Note: every value here is a machine-learned estimate of the named method's result; none was calculated or measured. Some random noise has been added.

In estimated DFT (r2SCAN), the work of separation (relaxed, with the impurity staying on whichever surface gives the lower energy) associated with the Pt(001)/TeO<sub>2</sub>(101) boundary decorated with 0.59 ML of Al (remark: not checked against measurements) is about 2.3 J m⁻².
The estimated r2SCAN+rVV10 result for the impurity-modified work of separation of a film of Ru(0001) on RuO<sub>2</sub>(101) with an amount of Cr equivalent to 1/2 ML at the interface (remark: this method has passed no lab check, and failed one on pairs that react) is 3.43 J m⁻².
Estimated hybrid DFT (HSE06) pairing energy (isolated defects minus complex) for neutral defects for a defect pair of tellurium on the sulfur site and hydrogen in an interstitial position in 2H-MoS2 (P6_3/mmc): 0.19 eV.
The estimated DFT (r2SCAN) segregation energy (minimum dopant energy over interface sites minus its energy within the semiconductor) for a substitutional C atom where Ta<sub>2</sub>Co meets Si(111) (remark: an idealized interface) is -0.2 eV.
Using estimated DFT (r2SCAN), we find that the dopant segregation energy for P substituting for Ge placed at the La-on-Ge(111) interface (remark: an idealized interface) is -3.2 eV.
For Bi on As's site next to P on As's site in zinc-blende AlAs (F-43m), the binding energy (neutral pair from neutral constituents, > 0 is attractive) expected from estimated hybrid DFT (HSE06) is 0.3 eV.
The binding energy (energy released on pairing) for neutral defects for a complex of fluorine at the oxygen position and strontium at the cerium position in fluorite CeO2, according to estimated hybrid DFT (HSE06), is about 3.36 eV.
Entry for B at an interstitial site at the Si(110) face beneath a layer of PtSn<sub>4</sub> (remark: an idealized interface): estimated DFT (r2SCAN) best-site segregation energy (interface minus semiconductor interior) = -3.34 eV.
For reference, the estimated hybrid DFT (HSE06) binding energy (positive if they attract) (between neutral defects) for the Au$_\text{Ti}$–Mn$_\text{i}$ complex in tetragonal strontium titanium trioxide is 5.2 eV.
If you need the work of separation for a layer of In(101) on a substrate of Mo<sub>2</sub>C(111) with 3.1 atoms/nm² of H sandwiched between them (remark: not checked against measurements), estimated DFT (r2SCAN) gives 1.61 J m⁻².
Density functional theory with estimated r2SCAN+rVV10 puts the relaxed work of separation (cost per unit area of detaching the film, with the impurity on the more favourable face) for HfSi(210) coated with Nb(110), with 1.1e15 atoms/cm² of F at the boundary (remark: this method has passed no lab check, and failed one on pairs that react) at 0.96 J m⁻².
Turning to the Sn(100)/Hf-terminated SrHfO<sub>3</sub>(101) interface after the addition of 1.2e15 Cr atoms per square centimetre (remark: this method failed a lab check: a work of adhesion's change between two substrates), the estimated r2SCAN+rVV10 relaxed work of separation (cost per unit area of detaching the film, with the impurity on the more favourable face) amounts to 1.4 J m⁻².
For the Au(111)/BaSO<sub>4</sub>(100) stack with 7.8e14 atoms/cm² of S between the layers (remark: this method failed a lab check: a work of adhesion's change between two substrates), the separation energy per unit area (after relaxation, impurity kept on the side that minimizes the energy) at the estimated r2SCAN+rVV10 level of theory is about 0.24 J m⁻².
Checked the estimated hybrid DFT (HSE06) pair binding energy for neutral defects (> 0 is attractive) for S substituting for As adjacent to an interstitial Cl atom in gallium(III) arsenide and got about 1.30 eV.
For the separation energy per unit area (after relaxation, impurity kept on the side that minimizes the energy) for Sn(100) deposited over a sheet density of 7.6e14 N atoms per cm² on W-terminated W<sub>2</sub>B(001) (remark: not checked against measurements), the estimated DFT (r2SCAN) value is about 0.85 J m⁻².
When the Cl_i defect at the boundary between Si(100) and a film of amorphous In<sub>0.9</sub>P<sub>0.1</sub>O<sub>1.6</sub> (remark: an idealized interface; a learned potential made the glass) is treated with estimated DFT (r2SCAN), the segregation energy (best interface site versus semiconductor bulk, negative values favour pile-up) is -4.9 eV.
